Neural-network predictions for possibly hypothetical materials (not simulated directly):

[ML-r2SCAN] ordered W0.5Mo1.5N3 [No. 189]: B_0 = 287 GPa